# Learned estimates of DFT results for possibly hypothetical materials

With ML-r2SCAN, we obtain for Zr2Sc5Al4Cu3Sn (No. 166) an ωp of 2.16 eV.
Calculations on NbIr6Cu (No. 187) with ML-r2SCAN yield an ωp of 4.54 eV.
With ML-r2SCAN, we obtain for Zr2Si (I4/mcm) an ωp of 3.55 eV.
With ML-r2SCAN, we obtain for PrPu2Fe4Sb18 (No. 12) an ωp of 1.18 eV.